(01-2) triclinic FeTiSnO6 surface (P-1, No. 2) | ML-r2SCAN | ionization energy 7.13 eV
Ag2HgSiS4 (I-42m), (001) surface | ML-r2SCAN | ionization energy 5.25 eV
(11-1) monoclinic PtInF7 surface (P21/c, No. 14) | ML-r2SCAN | ionization energy 8.76 eV
(001) tetragonal Rb3Au2Br surface (I4/mmm, No. 139) | ML-r2SCAN+rVV10 | ionization energy 4.90 eV
(100) triclinic K4ZnSeS2 surface (P-1, No. 2) | ML-r2SCAN | ionization energy 3.33 eV
Na3MoO5 (I4/mmm), (101) surface | ML-r2SCAN+rVV10 | ionization energy 5.19 eV
Ag2HgSiSe2S2 (Pmn21), (110) surface | ML-r2SCAN | ionization energy 5.51 eV
(101) orthorhombic LiRhGeO4 surface (Pnma, No. 62) | ML-r2SCAN | ionization energy 4.74 eV
(001) monoclinic Ba2CaPa2Hg2O9 surface (P21, No. 4) | ML-r2SCAN | ionization energy 4.63 eV
(011) triclinic Na6ScTa3Si6O24 surface (P1, No. 1) | ML-r2SCAN | ionization energy 6.04 eV
(001) triclinic Ca2TmZn2P33 surface (P-1, No. 2) | ML-r2SCAN (remark: 4f levels left out) | ionization energy 4.96 eV
(010) orthorhombic BaB4O7 surface (Pmn21, No. 31) | ML-r2SCAN | ionization energy 6.13 eV
CaAl2Se4 (I422), (001) surface | ML-r2SCAN+rVV10 | ionization energy 5.33 eV
(0001) rhombohedral ZnZrTe3 surface (R-3, No. 148) | ML-r2SCAN | ionization energy 5.45 eV
(110) tetragonal Pb2TiO6 surface (P42/mnm, No. 136) | ML-r2SCAN | ionization energy 7.51 eV
TaO(VO4) (P41212), (201) surface | ML-r2SCAN | ionization energy 8.25 eV